{"compound": "ZrHf2Se6", "space_group": "C2/m", "system": "300 K", "method": "ML-r2SCAN+rVV10", "κL (isotopically pure) [W/mK]": 5.2}